Machine-learning estimates, not calculations

1. wurtzite GaN, one F atom in place of a host N atom adjacent to the N interstitial: ML-predicted HSE06 (remark: shallow levels aren't counted) transition level above valence band (+2/+1) 0.32 eV
2. tungstenite (WS2) in P63/mmc, nearest-neighbour configuration of the Sn-on-W substitution and Ta on the W sublattice: ML-predicted HSE06 (remark: shallow levels aren't counted) -2/-3 ionization level above the VBM 1.07 eV
3. Hf0.5Zr0.5O2 in hafnia's polar orthorhombic form, with Hf and Zr in alternate (001) planes, Ga at a Zr site beside Ca in place of one Hf atom: ML-HSE06 (remark: shallow levels aren't counted) thermodynamic +1/0 level above the valence band 0.74 eV
4. monoclinic HfO2, Sn_Hf substitutional defect paired with N at an interstitial site at nearest-neighbour distance: ML-HSE06 (remark: shallow levels aren't counted) ε(-1/-3) referenced to the valence band edge 3.67 eV
5. h-BN in P63/mmc, Br on N's site next to interstitial H: estimated HSE06 (remark: shallow levels aren't counted) thermodynamic charge transition level (+1/-1) from the valence band 4.91 eV
6. sinoite (Si2N2O), nearest-neighbor pair of Sb at a Si site and P at a Si site: ML-predicted HSE06 (remark: shallow levels aren't counted) 0/-2 thermodynamic level (from VBM) 5.12 eV
7. diamond cubic Si in Fd-3m, substitutional antimony on the silicon sublattice next to a chromium interstitial: ML-predicted HSE06 (remark: shallow levels aren't counted) transition level above valence band (+2/+1) 0.7 eV
8. rock-salt MgO, first-neighbour pair formed by an empty O lattice site and the Ni_i defect: surrogate HSE06 (remark: shallow levels aren't counted) ε(+1/0) above the valence band maximum 4.42 eV
9. hexagonal La2O3, Y on the La sublattice in the first coordination shell of a single Ca atom replacing La: ML-predicted HSE06 (remark: shallow levels aren't counted) ε(0/-1) − E_V 0.72 eV
10. diamond, nearest-neighbour configuration of the S_C substitutional defect and substitutional F on the C site: ML-estimated HSE06 (remark: shallow levels aren't counted) ε(+3/+2) referenced to the valence band edge 0.03 eV
11. 4H-SiC in P63mc, Be on Si's site next to vanadium (V, which isn't a vacancy) on Si's site: ML-estimated HSE06 hybrid DFT (remark: shallow levels aren't counted) transition level ε(-2/-3) measured from the VBM 3.12 eV
12. bixbyite In2O3 in Ia-3, Ca atom occupying an In site paired with an extra, interstitial K atom: estimated HSE06 (remark: shallow levels aren't counted) transition level above valence band (+1/0) 0.35 eV
13. β-Ga2O3, single H interstitial paired with the Si-on-O substitution at nearest-neighbour distance: ML-predicted HSE06 (remark: shallow levels aren't counted) thermodynamic charge transition level (+1/-1) from the valence band 2.94 eV
14. m-ZrO2, nearest-neighbour configuration of substitutional F on the O site and the Ba-on-Zr substitution: ML-predicted HSE06 (remark: shallow levels aren't counted) +1/-1 level relative to the VBM 1.44 eV
15. α-Al2O3, Si_Al substitution beside substitutional silicon on the aluminum sublattice: estimated HSE06 (remark: shallow levels aren't counted) location of ε(0/-2) above the valence band edge 6.9 eV
16. ZB InP, P on the In site paired with a Na_i interstitial: ML-estimated HSE06 (remark: shallow levels aren't counted) +2/+1 level relative to the VBM 0.51 eV
17. zinc-blende GaSb, single K interstitial as a nearest neighbour of the Sb vacancy: surrogate HSE06 (remark: shallow levels aren't counted) (0/-1) level measured from the valence band maximum 0.68 eV
18. wurtzite BeO, Sc on Be's site next to interstitial Li: estimated HSE06 (remark: shallow levels aren't counted) +2/0 level, VBM-referenced 6.46 eV
19. quartz-type GeO2, nearest-neighbor pair of substitutional Zn on the Ge sublattice and a Ti atom occupying a Ge site: ML-HSE06 (remark: shallow levels aren't counted) ε(0/-1) referenced to the valence band edge 2.08 eV
20. bulk 2H-WSe2, complex of Nb on the W sublattice and La occupying one W site at nearest-neighbour separation: ML-estimated HSE06 (remark: shallow levels aren't counted) transition level above valence band (+1/0) 0.09 eV
21. rutile SnO2, nearest-neighbor pair of Ba replacing a Sn atom and an As_Sn substitution: ML-predicted HSE06 (remark: shallow levels aren't counted) energy of the 0/-1 transition above the valence band top 1.14 eV
22. rhombohedral LaAlO3, 1NN complex of Ta at a site normally held by La with W on the Al sublattice: ML-HSE06 (remark: shallow levels aren't counted) position of the +2/+1 level above the VBM 4.14 eV
23. tetragonal SrTiO3, single C atom replacing Sr adjacent to Hf on the Sr sublattice: ML-estimated HSE06 (remark: shallow levels aren't counted) thermodynamic charge transition level (+4/+2) from the valence band 2.26 eV
24. zinc-blende SiGe, B on Si's site next to Br on Si's site, an ordered alloy: ML-predicted HSE06 (remark: shallow levels aren't counted) position of the +2/0 level above the VBM 0.45 eV
25. fluorite CaF2, missing F atom next to an extra, interstitial Li atom: estimated HSE06 (remark: shallow levels aren't counted) transition level above valence band (+2/+1) 6.6 eV
26. α-quartz SiO2, Se on the O sublattice next to a single Ca atom replacing Si: ML-HSE06 (remark: shallow levels aren't counted) (-1/-2) level measured from the valence band maximum 4.78 eV
27. anatase TiO2, nearest-neighbour configuration of a single N interstitial and Cr at an interstitial site: estimated HSE06 (remark: shallow levels aren't counted) transition level above valence band (+2/+1) 2.25 eV
28. wurtzite AlN, nearest-neighbor pair of a C interstitial and Hf at an Al site: ML-HSE06 (remark: shallow levels aren't counted) thermodynamic charge transition level (+3/+2) from the valence band 0.83 eV
29. wurtzite ZnO, C_i interstitial next to a Co interstitial: ML-estimated HSE06 (remark: shallow levels aren't counted) transition level above valence band (+2/+1) 1.32 eV
30. CuAu-I ordered InGaAs2, Ta at an In site beside Ge replacing an In atom, an ordered alloy: surrogate HSE06 (remark: shallow levels aren't counted) ε(+3/+2) referenced to the valence band edge 0.12 eV
31. zinc-blende GaAs, W_Ga-Zr_Ga pair: estimated HSE06 (remark: shallow levels aren't counted) transition level for +3/+2 relative to the VBM 0.05 eV
32. cubic ZnTe, Fe substituting for Zn next to Si at a Zn site: surrogate HSE06 (remark: shallow levels aren't counted) 0/-2 thermodynamic level (from VBM) 2.17 eV